Learned estimates of DFT results (not calculations)

[ML-r2SCAN+rVV10 with HSE06 band edges] α-Ti₃AlC₂(0001) deposited on orthorhombic La₂TiO₅(100) (remark: this method failed a lab check): ΦBn = 0.64 eV
[ML-HSE] TlGaSi4O10 in I4/m: estimated energy gap = 5.73 eV
[ML-HSE] BaF₂ in Fm3̄m, oxygen on the fluorine site (O_{F}) (remark: further charges may be stable): E(0/1−) - E_VBM = 4.59 eV
[ML-r²SCAN] a-P₂O₅–HfO₂–Bi₂O₃ (37 mol% P₂O₅, 55.1 mol% HfO₂, 8 mol% Bi₂O₃) (remark: a learned potential made the glass): zero-frequency dielectric constant = 9.5
[ML-r2SCAN with HSE06's shift] a-In₃₄Se₃₈S₂₈ (at.%) (remark: a learned potential made the glass; this method failed a lab check): estimated Tauc gap energy ET = 1.51 eV
[ML-r2SCAN+rVV10] TcO₃F₂ in P2₁/c, 300 K: kL (no isotope scattering) = 1.42 W/mK
[ML-GGA-PBEsol] Ba₅Nb₂O₉ in I4/mmm: intrinsic resistivity at 300 K = 29.0 μΩ-cm
[ML-r²SCAN] Mg₄AlGaNiIr in F4̄3m: enthalpy of formation = -0.32 eV/atom